# Properties predicted by machine learning (not first-principles results)

With ML-r2SCAN with HSE06's shift, we obtain for AlMgON glass (42.8 at.% Al, 3.2 at.% Mg, 27 at.% O and 27 at.% N) (remark: a learned potential made the glass; this method failed a lab check) a predicted Tauc gap of 4.1 eV.

With ML-r2SCAN+rVV10, we obtain for bilayer TaTe4Cl (remark: this method failed a lab check) an ideal work of separation of 0.31 J/m2.

With ML-r2SCAN+rVV10, we obtain for Cr(110) on Ti-terminated Mn5Si3-type Ti5Si3(0001) (remark: this method failed a lab check) a work of separation W_sep of 3.3 J/m2.

Calculations on K4Ru2OCl10 (space group I4/mmm) with ML-r2SCAN and r2SCAN+rVV10 yield an optical permittivity ε_opt of 4.6.

Calculations on the tellurium vacancy (V_Te) in Hf2NiTe2MoO9 (space group P2_12_12) with ML-HSE (remark: further charges may be stable) yield a (0/-) level relative to the valence band maximum of 1.3 eV.

With an ML model of a dielectric-dependent hybrid with spin–orbit coupling, we obtain for the β-Al0.5In0.5GaO3/β-Al0.25Ga1.75O3 interface, (001) orientation, at the in-plane lattice constant of β-Al0.25In0.25Ga1.5O3 (remark: this method failed a lab check) a VBO (β-Al0.5In0.5GaO3 − β-Al0.25Ga1.75O3) of 0.2 eV.

Calculations on the (001) surface of NaAcSe2 (space group I4_1/amd) with ML-r2SCAN+rVV10 yield an ionization potential of 4.8 eV.

Calculations on Ba2MgAs2 (space group Ibam) with ML-r2SCAN and r2SCAN+rVV10 yield a static dielectric constant of 19.

Calculations on HfZr2Ga9 (space group P4/mmm) with ML-r²SCAN yield a plasma frequency of 6.4 eV.

Calculations on SrBi2O4 (space group I4_1) with ML-r²SCAN yield an optical permittivity ε_opt of 4.5.

With ML-r²SCAN, we obtain for La3Tl2Pb2S3F9 (space group P2/m) a predicted electronic band gap of 2.2 eV.

Calculations on sulfur-site nitrogen (N_S) in Li3BS3 (space group Pnma) with ML-HSE (remark: further charges may be stable) yield a (0/-) level relative to the valence band maximum of 1.6 eV.

Calculations on the Ti_W–W_Ti double antisite in Ti3WN6 (space group P2/m) (charge: 0) with ML-r²SCAN yield a formation energy of a close antisite pair of -0.2 eV.

Calculations on the RuGa–3C-SiC(001) interface with ML-r2SCAN with HSE06 band edges (remark: this method failed a lab check) yield an electron injection barrier of 0.7 eV.

Calculations on interstitial oxygen (O_i) in SmPaO4 (space group C2/c) with ML-r2SCAN with HSE06 band edges (remark: further charges may be stable; 4f levels left out) yield a (0/-) level relative to the valence band maximum of 1.9 eV.

With ML-r2SCAN+rVV10 with HSE06 band edges, we obtain for fcc Rh(110) on tetragonal CuGaTe2(103) (remark: this method failed a lab check) an electron injection barrier of 0.9 eV.

With ML-r2SCANh, we obtain for Ni3O2S (space group P2_1) a predicted electronic band gap of 1.9 eV.

Calculations on antisite sulfur on the aluminum sublattice (S_Al) in CaAl4S7 (space group Pmn2_1) (in the growth limit that most favours this defect) with ML-r2SCAN with HSE06 band edges (remark: further charges may be stable) yield a defect formation energy with EF halfway between the VBM and CBM of 1.5 eV.

With an ML model of a dielectric-dependent hybrid with spin–orbit coupling, we obtain for the YGaO3/PbTi0.25Ge0.75O3 interface, (001) orientation, at the in-plane lattice constant of CaTiO3 (remark: this method failed a lab check) a VBO (YGaO3 − PbTi0.25Ge0.75O3) of -1.3 eV.

With ML-r²SCAN, we obtain for La2YCo2Ni7 (space group C2/c) a formation energy from the elements of -0.2 eV atom⁻¹.

With ML-r2SCAN, quasi-harmonic to first order, we obtain for Mg2In3O5 (space group Immm) an αV/3 at 300 K (r2SCAN) of 12 ppm/°C.

With ML-r²SCAN, we obtain for MoFe2B (space group Cmcm) a plasma frequency of 2.4 eV.

Calculations on AlPt2 (space group I4/mmm) with ML-GGA-PBEsol yield a bulk resistivity at room temperature of 6 μΩ·cm.

With ML-r²SCAN, we obtain for the (0001) surface of KLuO2 (space group P63/mmc) an ionization potential of 1.7 eV.

With ML-r2SCAN with HSE06 band edges, we obtain for the Nb3Se4–AlGaSb2(001) interface (remark: this method failed a lab check) an electron injection barrier of 0.6 eV.

Calculations on Ti4Cr2GePd2O18 (space group Cc) with ML-r2SCAN+U yield a mh of 5 mₑ.

Calculations on Cu2SiO4 (space group P2_1/c) with ML-HSE yield a predicted electronic band gap of 3.8 eV.

With ML-r²SCAN, we obtain for the largely disordered Hf3Pt/a-ZrO2 interface, with 2 interfacial O atoms per nm² (remark: a learned potential made the glass; this method failed a lab check) an effective work function of 3.6 eV.

Calculations on the Pd(111)–1L SnO interface with ML-r2SCAN+rVV10 yield an unrelaxed interfacial cleavage energy of 2.3 J/m2.

Calculations on Ca2Pd5Ge2 (space group P4/mmm) with ML-r²SCAN yield a bulk modulus B0 of 103 GPa.

With ML-r²SCAN, we obtain for Sc2In(AsO4)3 (space group Imma) a me* of 0.5 mₑ.

With ML-r2SCAN+rVV10, we obtain for K(110) on rhombohedral perovskite-type LaAlO3(10−10) (remark: this method failed a lab check) a work of separation W_sep of 0.5 J/m2.